Within ML-DFT-r2SCAN, the (0001) KLi3Te2 surface (P-3m1) is found to have a γ_surf of 0.30 J/m2.
Within ML-r²SCAN+U, with HSE06's ε∞, Na2LiMnF5 (Ima2) is found to have an ε(0) of 7.6.
Within ML-DFT-r2SCAN, the (20-3) CsTlF2 surface (C2/m) is found to have a valence band maximum below the vacuum level of 5.13 eV.
Within ML-r²SCAN+rVV10, Sr6PN2F3 (C2/m) is found to have a bulk elastic modulus of 54 GPa.
Within ML-DFT-PBEsol, the (10-10) Mg2GeN surface (P63/mmc) is found to have a workfunction of 3.39 eV.
A Sb substitutional on P (Sb_{P}) in BP (F-43m) was studied in ML-r²SCAN with HSE06 band edges (remark: further charges may be stable), where its charge-state transition level (0/-) referenced to the VBM equals 2.40 eV.
the (401) CaPr5TaC2IBr13 surface (Cm) was studied in ML-DFT-r2SCAN, where its γ_surf equals 0.13 J/m2.
the (100) Ce3CdAlS7 surface (P-43n) was studied in ML-r²SCAN+rVV10, where its γ_surf equals 0.83 J/m2.
Sr23BeTi4O32 (Cmmm) was studied in ML-DFT-HSE06, where its predicted band gap E_g equals 4.14 eV.
Within ML-DFT-r2SCAN, Sr5Au2O8 (I4/mmm) is found to have a bulk elastic modulus of 98 GPa.
The (010) surface of LaScSi4Ag3Ru3 (Cm) was studied in ML-DFT-r2SCAN, where its γ_surf equals 1.48 J/m2.
Within ML-r²SCAN+rVV10, two-layer Mn2Bi2Se5 (remark: this method failed a lab check) is found to have a work of adhesion of 0.320 J/m2.